Al<sub>6</sub>Mg<sub>2</sub>Rh<sub>9</sub>Sc<sub>24</sub> (P6/mmm); ML-DFT (r2SCAN); imaginary part of the interband dielectric function at 0.5 eV: 75